Approximate values from a learned model (not simulated directly):

With ML-r2SCAN+rVV10, we obtain for two-layer LuBr₃ (remark: this method failed a lab check) a work of separation of 0.18 J/m2.

Calculations on two-layer LuSbSe₃ with ML-r2SCAN+rVV10 (remark: this method failed a lab check) yield a work of separation of 0.29 J/m2.

Calculations on bilayer RhPS3 with ML-r2SCAN+rVV10 (remark: this method failed a lab check) yield a work of separation of 0.31 J/m2.

With ML-r2SCAN+rVV10, we obtain for bilayer CuC2Te2O6F6 (remark: this method failed a lab check) a work of separation of 0.28 J/m2.

With ML-r2SCAN+rVV10, we obtain for bilayer AlTaSe (remark: this method failed a lab check) a work of separation of 0.38 J/m2.

Calculations on two-layer Y₃Te₄ with ML-r2SCAN+rVV10 (remark: this method failed a lab check) yield a work of separation of 0.29 J/m2.

Calculations on bilayer In4Te3S3 with ML-r2SCAN+rVV10 (remark: this method failed a lab check) yield a work of separation of 0.28 J/m2.

Calculations on bilayer YOBr with ML-r2SCAN+rVV10 (remark: this method failed a lab check) yield a work of separation of 0.24 J/m2.

With ML-r2SCAN+rVV10, we obtain for two-layer Ta₃SnTe₆ (remark: this method failed a lab check) a work of separation of 0.37 J/m2.

With ML-r2SCAN+rVV10, we obtain for two-layer Sb₂Se₃ (remark: this method failed a lab check) a work of separation of 0.30 J/m2.

With ML-r2SCAN+rVV10, we obtain for bilayer MnTa2F12 (remark: this method failed a lab check) a work of separation of 0.30 J/m2.

Calculations on two-layer Ni(OH)₂ with ML-r2SCAN+rVV10 (remark: this method failed a lab check) yield a work of separation of 0.64 J/m2.

With ML-r2SCAN+rVV10, we obtain for two-layer Nb₃SiTe₆ (remark: this method failed a lab check) a work of separation of 0.36 J/m2.

With ML-r2SCAN+rVV10, we obtain for two-layer CaHI (remark: this method failed a lab check) a work of separation of 0.23 J/m2.

Calculations on the P₂S₃ bilayer (space group No. 2) with ML-r2SCAN+rVV10 (remark: this method failed a lab check) yield a work of separation of 0.23 J/m2.

Calculations on two-layer CuBr(OH) with ML-r2SCAN+rVV10 (remark: this method failed a lab check) yield a work of separation of 0.39 J/m2.

With ML-r2SCAN+rVV10, we obtain for bilayer Zn3In2S6 (remark: this method failed a lab check) a work of separation of 0.50 J/m2.

With ML-r2SCAN+rVV10, we obtain for bilayer VSiBr4 (remark: this method failed a lab check) a work of separation of 0.19 J/m2.

With ML-r2SCAN+rVV10, we obtain for two-layer PbAs₂Se₄ (remark: this method failed a lab check) a work of separation of 0.32 J/m2.

Calculations on bilayer TaVS4 with ML-r2SCAN+rVV10 (remark: this method failed a lab check) yield a work of separation of 0.33 J/m2.

With ML-r2SCAN+rVV10, we obtain for two-layer Ni₂PTe₂ (remark: this method failed a lab check) a work of separation of 0.36 J/m2.

Calculations on bilayer ZrC4Se2H8O4 with ML-r2SCAN+rVV10 (remark: this method failed a lab check) yield a work of separation of 0.26 J/m2.

Calculations on two-layer TaSe₂Br₂ with ML-r2SCAN+rVV10 (remark: this method failed a lab check) yield a work of separation of 0.23 J/m2.

With ML-r2SCAN+rVV10, we obtain for two-layer MnCl₂ (remark: this method failed a lab check) a work of separation of 0.19 J/m2.